However they are worded, all statements below give machine-learned estimates of the named method's results, not calculations or measurements. Some random noise has been added.

For the Sc0.6La0.4O1.5/Si (001) heterointerface hosting gold at an interstitial site (remark: an idealized interface; a learned potential made the glass), the interface segregation energy (lowest-energy interface site minus semiconductor bulk site) expected from estimated r2SCAN is -1.5 eV.
Here the binding energy (positive if they attract) (between neutral defects) for the ruthenium-phosphorus pair (Ru_i–P_Si) in 4H-silicon carbide is given by estimated HSE06 as 1.15 eV.
Estimated binding energy (positive if they attract) (between neutral defects) for vanadium on Ga's site next to interstitial C in zinc-blende GaAs (F-43m) (estimated HSE06): 3.0 eV.
With exchange and correlation described by estimated HSE06, the complex binding energy for neutral pair from neutral constituents (energy cost of separating the pair) for the F_Ge-Na_Ge complex in zinc blende SiGe (F-43m, atomically ordered alloy) is about 2.9 eV.
The estimated r2SCAN prediction for the work of separation after relaxation of CuPd (110) in contact with X1 oxyorthosilicate-type La2SiO5 (-101) across an interface containing an amount of boron equivalent to 3/4 ML (remark: not checked against measurements) is 1.1 J m⁻².
Note on Ca (111) deposited over boron at an areal density of 10.3 nm^-2 on Al-terminated 211 MAX-type Ti2AlC (0001) (remark: this method has passed no lab check, and failed one on pairs that react): relaxed work of separation (impurity left on the energetically preferred surface) with estimated r2SCAN+rVV10 is about 1.6 J m⁻².
Our estimated HSE06 estimate of the binding energy (positive if they attract) (between neutral defects) for the Mn_i–Cd_Ge complex in α-Ge is about 1.44 eV.
Estimated HSE06 puts the binding energy (neutral pair from neutral constituents, energy cost of separating the pair) for Si on Ge's site next to Si on Ge's site in rutile GeO2 (P42/mnm) at about 0.3 eV.
Within the estimated r2SCAN approximation, the segregation energy (dopant energy at the best interface site minus that inside the semiconductor) for substitutional bismuth at the junction of HfSi (FeB type) and SiGe (001) (remark: an idealized interface) takes the value about -1.2 eV.
